Learned estimates of DFT results for possibly hypothetical materials:

[ML-HSE06] MgGa2H8 (space group P1): predicted smallest direct band-gap energy E_g,dir = 5.79 eV
[ML-HSE06] C14H22Sr2N6O12 (space group P-1): predicted smallest direct band-gap energy E_g,dir = 4.90 eV
[ML-r²SCAN] Y2TiO5 (space group Cmcm): predicted smallest direct band-gap energy E_g,dir = 3.82 eV
[ML-r²SCAN] CsAg4F5 (space group I4/m): predicted smallest direct band-gap energy E_g,dir = 1.08 eV
[ML-HSE06] Na2SrBe2F8 (space group R-3m): predicted smallest direct band-gap energy E_g,dir = 9.41 eV
[ML-r²SCAN+U] CuSeO4 (space group P42/m): predicted smallest direct band-gap energy E_g,dir = 2.43 eV
[ML-HSE06] Ag3RhHfO5 (space group P-31m): predicted smallest direct band-gap energy E_g,dir = 2.56 eV
[ML-r²SCAN+rVV10] Zr18Cs20O (space group P-1): predicted smallest direct band-gap energy E_g,dir = 0.47 eV
[ML-r²SCAN+rVV10] TlF3·H2O (space group Cm): predicted smallest direct band-gap energy E_g,dir = 2.78 eV
[ML-r²SCAN] CuAlZrS4 (space group P4122): predicted smallest direct band-gap energy E_g,dir = 0.53 eV
[ML-HSE06] Ca2CuP2 (space group P21/c): predicted smallest direct band-gap energy E_g,dir = 1.26 eV
[ML-HSE06] Al2Cr3I8Br4 (space group P21/m): predicted smallest direct band-gap energy E_g,dir = 2.27 eV
[ML-HSE06] Na2NbAsN4 (space group I-4): predicted smallest direct band-gap energy E_g,dir = 4.10 eV
[ML-HSE06] KCaCeCl6 (space group P-31c): predicted smallest direct band-gap energy E_g,dir = 4.59 eV
[ML-r²SCAN+rVV10] C8H14As2O7S2 (space group P2/c): predicted smallest direct band-gap energy E_g,dir = 4.02 eV
[ML-HSE06] DyBiCu2O2S2 (space group P4mm) (remark: 4f levels left out): predicted smallest direct band-gap energy E_g,dir = 1.71 eV
[ML-r²SCAN] Ga3SbO7 (space group P-1): predicted smallest direct band-gap energy E_g,dir = 2.62 eV
[ML-r²SCAN] RbKCoH4 (space group Cmcm): predicted smallest direct band-gap energy E_g,dir = 1.36 eV
[ML-r²SCAN+rVV10] Na3VTe3 (space group P21/c): predicted smallest direct band-gap energy E_g,dir = 0.73 eV
[ML-HSE06] Ag2MgPS4 (space group I-4): predicted smallest direct band-gap energy E_g,dir = 2.20 eV
[ML-r²SCAN] Y2Ti2O5S2 (space group I4/mmm): predicted smallest direct band-gap energy E_g,dir = 1.28 eV
[ML-HSE06] Rb2KZrSeBrF4 (space group I4mm): predicted smallest direct band-gap energy E_g,dir = 4.75 eV
[ML-HSE06] Na5SbS4Br2 (space group Amm2): predicted smallest direct band-gap energy E_g,dir = 3.41 eV
[ML-r²SCAN+U] NiMnSi2O6 (space group C2/c): predicted smallest direct band-gap energy E_g,dir = 3.29 eV
[ML-r²SCAN] Ba4Sc3F17 (space group P1): predicted smallest direct band-gap energy E_g,dir = 6.79 eV
[ML-r²SCAN] SrAcAuS3 (space group Cmcm): predicted smallest direct band-gap energy E_g,dir = 2.02 eV
[ML-HSE06+D3] AuAlO2 (space group Ibam): predicted smallest direct band-gap energy E_g,dir = 1.80 eV
[ML-r²SCAN] ordered Rb0.25Cs0.25Na0.5Li3SiO4 (space group I4/m): predicted smallest direct band-gap energy E_g,dir = 5.65 eV
[ML-r²SCAN+rVV10] KPbBiBr6 (space group P-31c): predicted smallest direct band-gap energy E_g,dir = 3.52 eV
[ML-HSE06] Ba3SrGe5O14 (space group P21/m): predicted smallest direct band-gap energy E_g,dir = 5.28 eV
[ML-HSE06] Y4Zn2Cr2MoO15 (space group P21/m): predicted smallest direct band-gap energy E_g,dir = 2.10 eV
[ML-r²SCAN+rVV10] S14H11Br2N (space group P213): predicted smallest direct band-gap energy E_g,dir = 2.87 eV